Values estimated by a neural network for possibly hypothetical materials (not first-principles results):

[ML-r²SCAN with hybrid band edges] amorphous Si0.6Hf0.4O1.71N0.19 on GaN (remark: a learned potential made the glass; this method failed a lab check): CBO (Si0.6Hf0.4O1.71N0.19 relative to GaN) = 2.93 eV
[ML-r²SCAN with hybrid band edges] amorphous Hf0.8Zn0.2O1.8 on 4H-SiC (remark: a learned potential made the glass; this method failed a lab check): CBO (Hf0.8Zn0.2O1.8 relative to 4H-SiC) = 0.65 eV
[ML-r²SCAN with hybrid band edges] film of amorphous Nb0.9Si0.1O2.45 on Ge (remark: a learned potential made the glass; this method failed a lab check): CBO (Nb0.9Si0.1O2.45 relative to Ge) = 1.07 eV
[ML-r²SCAN with hybrid band edges] film of amorphous CaMgO2 on 1L-MoS2 (remark: a learned potential made the glass; this method failed a lab check): CBO (CaMgO2 relative to MoS2) = 3.14 eV